Estimates, from a fitted model

For each compound: ML-estimated band-gap energy [electron-volts]; ML-estimated bulk modulus K [GPa]; ML-estimated formation enthalpy [eV/atom]; ML-estimated mean atomic volume [Å³]
AgGa0.44In0.56Se2 | 1.49 47.6 -0.49 25.9
Cu1.95Ag0.08Zn1.04Ge0.66Si0.31Se4 | 1.53 68 -0.46 21.6
BrH4KS2 | 4.52 8.9 -0.59 19.79
AgAlSiSe4 | 2.90 41.2 -0.68 24.0
Zn3Al1.94B0.06Si3O12 | 6.33 176 -2.87 9.55
InFeSe3 | 0.92 36.9 -0.51 23.7
Al0.1Ga0.9Sb | 0.84 57 -0.23 28.5
As2SrO6 | 5.09 114 -2.05 12.37